Task: estimate the ML-r2SCAN+rVV10 result for C2/c CaAl4O7(100) on P63/m Si3N4(10-10).
Answer: shortest interfacial contact distance 1.66 Å

Task: estimate the ML-r2SCAN+rVV10 result for KCl(100) on Dy2O3(110).
Answer: shortest interfacial contact distance 2.61 Å

Task: estimate the ML-r2SCAN+rVV10 result for Re(0001) on CuAlTe2(110).
Answer: shortest interfacial contact distance 2.52 Å

Task: estimate the ML-r2SCAN+rVV10 result for Cu2HgSiTe4(001) on cubic C(111).
Answer: shortest interfacial contact distance 2.06 Å

Q: What does ML-r2SCAN+rVV10 give for Immm V3B4(001) on P-6m2 WC(11-20)?
A: The shortest interfacial contact distance is 2.00 Å.

Q: What does ML-r2SCAN+rVV10 give for PtSb(10-10) on BaAgSb(10-10)?
A: The shortest interfacial contact distance is 2.70 Å.

Q: What does ML-r2SCAN+rVV10 give for LaH2(110) on TaON(100), coincidence cell 2?
A: The shortest interfacial contact distance is 2.34 Å.

Q: What does ML-r2SCAN+rVV10 give for YIr2(110) on cubic SrZrO3(100)?
A: The shortest interfacial contact distance is 2.20 Å.

Q: What does ML-r2SCAN+rVV10 give for TaP(001) on YOF(0001)?
A: The shortest interfacial contact distance is 2.13 Å.

Task: estimate the ML-r2SCAN+rVV10 result for CuAu(001) on AgInO2(01-12).
Answer: shortest interfacial contact distance 1.89 Å

Q: What does ML-r2SCAN+rVV10 give for I41/amd TiO2(112) on Pnma LaCrO3(110)?
A: The shortest interfacial contact distance is 1.86 Å.

Task: estimate the ML-r2SCAN+rVV10 result for Ta2AlC(0001) on AlF3(01-12).
Answer: shortest interfacial contact distance 2.07 Å

Q: What does ML-r2SCAN+rVV10 give for Fm-3m HfO2(110) on Pm-3m LaZn(100)?
A: The shortest interfacial contact distance is 2.25 Å.

Q: What does ML-r2SCAN+rVV10 give for CaTiO3(001) on Zr2N2S(0001)?
A: The shortest interfacial contact distance is 2.06 Å.

Q: What does ML-r2SCAN+rVV10 give for Mo2N(001) on K2SnCl6(111)?
A: The shortest interfacial contact distance is 2.54 Å.

Task: estimate the ML-r2SCAN+rVV10 result for Cmcm CaSO4(100) on I-4 InPS4(100).
Answer: shortest interfacial contact distance 2.75 Å